Estimates from a network trained on simulations for real and hypothetical materials (not first-principles results)

Q: What does an ML model of a dielectric-dependent hybrid with spin–orbit coupling give for the β-Al₀.₇₅In₀.₂₅GaO₃/β-Al₀.₅Ga₁.₅O₃ heterojunction, (010) orientation, at the in-plane lattice constant of β-Ga₂O₃ (remark: this method failed a lab check)?
A: The ΔE_v (first layer relative to the second layer) is -0.1 eV.

Q: What does ML-PBEsol give for NiRuPt2 (Pmmm)?
A: The resistivity ρ at 300 K is 12 μΩ-cm.

Task: estimate the ML-r2SCAN+rVV10 result for fluorite CaF₂(110)/ε-ZnO₂H₂(001) (remark: this method failed a lab check).
Answer: ideal work of separation 0.9 J m-2

Q: What does ML-HSE06 with spin–orbit coupling give for the In₀.₇₅Al₀.₂₅As/In₀.₂₅Al₀.₇₅As heterojunction, (001) orientation, at the in-plane lattice constant of In₀.₇₅Al₀.₂₅As (remark: this method failed a lab check)?
A: The ΔE_c (second layer relative to the first layer) is 0.6 eV.

Task: estimate the ML-r2SCAN result for Al4 Co2 Fe4 Ir1 Ti1 (I4̄).
Answer: plasma frequency ω_p 2.8 eV

Task: estimate the ML-G0W0 from HSE06 with spin-orbit coupling result for Mg1 O19 Sb8 Ta2 (P3̄m1).
Answer: predicted energy band gap 4.3 eV

Q: What does ML-r2SCAN give for phosphorus in rhodium at 400 K?
A: The ΔG_seg at grain boundaries is -1.5 eV.

Task: estimate the ML-r2SCAN+rVV10 result for amorphous Ga₄₈Sb₁₄Te₂₆Se₁₂ (remark: a learned potential made the glass).
Answer: E_form -0.2 eV per atom

Task: estimate the ML-r2SCAN with HSE06 band edges result for the ZnO(0001̄)–TaCr₂ interface (remark: this method failed a lab check).
Answer: electron injection barrier 0.3 eV

Q: What does ML-r2SCAN+rVV10 give for monolayer GeS on Au(100)?
A: The unrelaxed interfacial cleavage energy is 1.0 J m-2.

Q: What does ML-r2SCAN+rVV10 give for amorphous Si57Ge5Se38 (remark: a learned potential made the glass)?
A: The density ρ is 3.3 g/cm^3.

Task: estimate the ML-r2SCAN+rVV10 result for Bi1 Sc1 Te1 Y1 (R3m).
Answer: formation energy from the elements -1.2 eV per atom

Task: estimate the ML-HSE06 result for a F3 O1 V1(101̄) slab (Pm) (from the bulk band edges).
Answer: E_vac − E_VBM 11.3 eV

Q: What does ML-r2SCAN+rVV10 give for Ag1 La1 S1 Se2 Sr1 (Cmcm) (T = 300 K)?
A: The monoisotopic lattice thermal conductivity is 1.6 W/(m K).

Task: estimate the ML-r2SCAN result for As7 Ir7 P1 Rh1 S8 (Fdd2).
Answer: hole effective mass 0.6 m_e

Q: What does ML-r2SCAN+rVV10 give for Sc6RuSb2 (P-62m)?
A: The plasma frequency ω_p is 1.9 eV.

Task: estimate the ML-r2SCAN result for amorphous Si₄₈B₁₉Co₃₃ (remark: a learned potential made the glass).
Answer: E_form 0.0 eV per atom

Task: estimate the ML-r2SCAN result for the ZnO(0001̄)–V₃Sb interface.
Answer: interfacial energy per unit area (γ_int) -1.2 J m-2

Q: What does ML-r2SCAN give for Ir2 Ni2 Rh5 (P1̄)?
A: The bulk modulus is 279 GPa.

Task: estimate the ML model of the study of adsorption in HSE06+D4 (starting from r2SCAN's structures) result for a C1 Fe1 Sc1(010) slab (Cmmm).
Answer: E_ads(C) from HSE06+D4 1.6 eV

Task: estimate the ML-r2SCAN with hybrid band edges result for the 4H-SiC/a-Zr₀.₇Ga₀.₃O₁.₁₃N₀.₄₈ interface (remark: a learned potential made the glass; this method failed a lab check).
Answer: ΔE_c (insulator relative to the semiconductor) -0.1 eV

Q: What does ML-r2SCAN+rVV10 give for Al(001) on CaWO4(001) (scheelite structure) (remark: this method failed a lab check)?
A: The ideal work of separation is 0.6 J m-2.

Q: What does ML-r2SCAN give for Sr3N (P-3m1)?
A: The Drude plasma frequency calculated with r2SCAN is 2.6 eV.

Task: estimate the ML-HSE06 result for Bi1 Se1 Te1 (P2₁/c).
Answer: predicted energy band gap 0.6 eV